# Properties predicted by machine learning for known or invented materials

## Cu6SnO8 (Fm-3m, #225)
ML-r²SCAN+U results
shear elastic modulus: 41.8 GPa

## CH6N2OS (P21/c, #14)
ML-r²SCAN+rVV10 results
shear elastic modulus: 7.3 GPa

## Ti2MoZn (Fm-3m, #225)
ML-r²SCAN results
shear elastic modulus: 50 GPa

## Hf2Ir3Al (P63/mmc, #194)
ML-r²SCAN results
shear elastic modulus: 98 GPa